# Machine-learning estimates

Sr7Pt3 in Pnma / ML-DFT (r2SCAN) / reflectivity at 633 nm: 59.8 %
YZr10Ti2Zn2Ga2 in I-42m / ML-DFT (r2SCAN) / reflectivity at 633 nm: 58.7 %
Hf3Zr2Ti5In10 in P4/mmm / ML-DFT (r2SCAN) / reflectivity at 633 nm: 49.7 %
Ba2Pt2Ir3 in C2/m / ML-DFT (r2SCAN) / reflectivity at 633 nm: 55.5 %
La2Cu2Si3 in Cmcm / ML-DFT (r2SCAN) / reflectivity at 633 nm: 51.3 %
Sr2Pd3CoSi4 in P-4m2 / ML-r2SCAN+rVV10 / reflectivity at 633 nm: 61.4 %
Ca2Al5Si4 in Fmmm / ML-DFT (r2SCAN) / reflectivity at 633 nm: 53.4 %
SrMg2In2Ga2 in R-3m / ML-DFT (r2SCAN) / reflectivity at 633 nm: 62.4 %